InTe6Cl3 (space group #167)
functional: ML-r²SCAN+rVV10 shifted to the HSE06 gap
α_dir(589 nm): 9.5 per μm

ZrIrMn (space group #189)
functional: ML-r²SCAN
solar absorptance α_s (opaque): 43.3 %